# Estimates from a network trained on simulations for materials that may not exist (not first-principles results)

[ML-DFT (r2SCAN)] TiPtIr2 (P21/m): C_abs/V of a small sphere in water (700–1350 nm) = 3.15 μm²/μm³
[ML-r²SCAN+U] ZnNi4S6 (No. 63): normalized volume derivative of the magnetic moment, (V/M)(dM/dV) = 1.93
[ML-r²SCAN+rVV10] C8H20ScNO (P-1): stiffness coefficient c11 = 24 GPa
[ML-DFT (r2SCAN)] MgCuBi (No. 216): Debye temperature Θ_D based on the mean phonon frequency ⟨ω⟩ = 261 K